A fitted model's guesses for real and hypothetical materials

ML-r2SCAN+rVV10 with HSE06 band edges run on hexagonal carbon(0001)/orthorhombic Sr2Sn(100) interface (remark: this method failed a lab check) finished: electron barrier = 0.68 eV
ML-r2SCAN+rVV10 with HSE06 band edges run on tetragonal Ta2Ni(211)/monoclinic lanthanum oxyorthosilicate (10-1) interface (remark: this method failed a lab check) finished: electron barrier = 1.95 eV
ML-r2SCAN+rVV10 with HSE06 band edges run on cubic vanadium nitride (100)/rhombohedral LaSb5O12(10-11) interface (remark: this method failed a lab check) finished: electron barrier = 1.29 eV
ML-r2SCAN+rVV10 with HSE06 band edges run on P42/mnm RuO2(100) on R-3m B6O(0001) (remark: this method failed a lab check) finished: electron barrier = 1.03 eV
ML-r2SCAN+rVV10 with HSE06 band edges run on hexagonal Hf3Al3C5(0001)/cubic SiGe(110) interface (remark: this method failed a lab check) finished: electron barrier = 0.95 eV
ML-r2SCAN+rVV10 with HSE06 band edges run on cubic FeCo(110)/orthorhombic beryllium aluminate (010) interface (remark: this method failed a lab check) finished: electron barrier = 3.73 eV
ML-r2SCAN+rVV10 with HSE06 band edges run on cubic yttrium phosphide (100)/cubic cadmium telluride (100) interface (remark: this method failed a lab check) finished: electron barrier = 0.83 eV
ML-r2SCAN+rVV10 with HSE06 band edges run on orthorhombic Nb3B4(101)/rhombohedral Ge4As2Te7(0001) interface (remark: this method failed a lab check) finished: electron barrier = 0.14 eV
ML-r2SCAN+rVV10 with HSE06 band edges run on Pnma PdSi(011) on I4/mmm Ba4As2O(001) (remark: this method failed a lab check) finished: electron barrier = 0.32 eV
ML-r2SCAN+rVV10 with HSE06 band edges run on hexagonal titanium aluminum carbide 312 (0001)/tetragonal BST50(110) [perovskite (100)] interface, coincidence cell 2 (remark: this method failed a lab check) finished: electron barrier = 0.05 eV
ML-r2SCAN+rVV10 with HSE06 band edges run on Pnnm CuSe2(010) on Pbam PbZrO3(001) (remark: this method failed a lab check) finished: electron barrier = 2.89 eV
ML-r2SCAN+rVV10 with HSE06 band edges run on tetragonal copper dialuminide (110)/cubic potassium magnesium fluoride (100) interface, coincidence cell 2 (remark: this method failed a lab check) finished: electron barrier = 3.48 eV